# ML estimates for real and hypothetical materials

| compound | space group | case | theory | remark | result |
|---|---|---|---|---|---|
| aluminum arsenide/InAlAs (In content 68.75%) heterojunction, pseudomorphic on InAs(001) | - | - | ML-HSE06 with spin–orbit coupling | this method failed a lab check | hole barrier from the first layer into the second -0.1 eV |
| trigonal Rb$_3$Ac(BO$_3$)$_2$ | P$\bar{3}$m1 | - | ML-r²SCAN | - | shear modulus 18 GPa |
| orthorhombic C$_{19}$H$_{20}$O | Cmc2$_1$ | (111) surface, from the bulk band edges | ML-HSE06 | - | ionization potential 5.8 eV |
| amorphous Zr68Si21Ti11 oxynitride with 32% N | - | - | ML-r²SCAN | a learned potential made the glass | static dielectric constant 23 |
| monoclinic Sr$_2$BiScO$_6$ | P2$_1$/c | Sn$_\text{Bi}$ | ML-r2SCAN with HSE06 band edges | further charges may be stable | transition level above valence band (0/-1) 1.0 eV |
| a-ZrO$_2$ with a largely disordered Zr$_3$Cu overlayer | - | - | ML-r²SCAN | a learned potential made the glass | unrelaxed work of separation 4.3 J/m² |
| LaFe2GaGe | P4/nmm | (104) surface | ML-r²SCAN | - | surface energy 1.3 J/m² |
| beryllium oxide (10$\bar{1}$0) covered by rhenium(0001) | - | - | ML-r2SCAN+rVV10 with HSE06 band edges | - | electron barrier 5.4 eV |
| monoclinic Al$_7$O$_2$F$_{17}$ | C2 | - | ML-r²SCAN | - | mean electron mass 0.6 electron masses |
| single-layer bismuth oxyiodide on a purple plague (111) electrode | - | - | ML-r2SCAN+rVV10 | - | unrelaxed work of separation 0.3 J/m² |
| LaTiO3 | Pnma | - | ML-PBEsol+U | - | static permittivity 24 |
| tetragonal WCaV$_2$ | P4mm | - | ML-r²SCAN | - | shear modulus 35 GPa |
| In$_{0.3125}$Ga$_{0.6875}$As$_{0.375}$Sb$_{0.625}$/Al$_{0.8125}$Ga$_{0.1875}$As$_{0.6875}$Sb$_{0.3125}$ heterojunction, pseudomorphic on In$_{0.75}$Al$_{0.25}$As(001) | - | - | ML-HSE06 with spin–orbit coupling | this method failed a lab check | hole barrier from the first layer into the second 0.5 eV |
| InAs0.3125P0.6875/In0.25Ga0.75As on In0.0625Ga0.9375As(001) | - | - | ML-HSE06 with spin–orbit coupling | this method failed a lab check | electron barrier from the first layer into the second 0.0 eV |
| tetragonal LaAl$_2$As | P4/mmm | - | ML-r²SCAN | - | bulk modulus 70 GPa |
| cubic BaCaAl$_4$CSe$_6$ | F$\bar{4}$3m | (110) surface | ML-r²SCAN | - | ionization potential 5.4 eV |